Machine-learning estimates, not calculations

When KPrO2(10-14) [R-3m] on a MgCN2(01-12) [R-3m] substrate is calculated with ML-estimated r2SCAN+rVV10, the work of separation is 0.67 J/m2.
When Mo3Si(110) [Pm-3n] on a MgPd(100) [Pm-3m] substrate is calculated with ML-estimated r2SCAN+rVV10, the work of separation is 3.88 J/m2.
When ThGe(100) [Fm-3m] on a CuSe2(010) [Pnnm] substrate is calculated with ML-estimated r2SCAN+rVV10, the work of separation is 1.77 J/m2.
When I4/mcm Pt3Ge(101) on Pm-3m LaPb3(110) is calculated with ML-estimated r2SCAN+rVV10, the work of separation is 2.31 J/m2.
We ran ML-estimated r2SCAN+rVV10 on Zr3Te(110) [I-4] on a BaWO4(001) [I41/a] substrate (remark: this method failed a lab check: work of separation) and found that its work of separation is 1.39 J/m2.
We ran ML-estimated r2SCAN+rVV10 on Lu(10-10) [P63/mmc] on a TbMg(100) [Pm-3m] substrate and found that its work of separation is 2.3 J/m2.
When I4/mcm TiSb2(101) on I4/mcm Hf2Ge(112) is calculated with ML-estimated r2SCAN+rVV10, the work of separation is 2.54 J/m2.
When CoSn2(110) [I4/mcm] on a HfZrO4(110) [P-1] [baddeleyite (110)] substrate is calculated with ML-estimated r2SCAN+rVV10 (remark: this method failed a lab check: work of separation), the work of separation is 0.91 J/m2.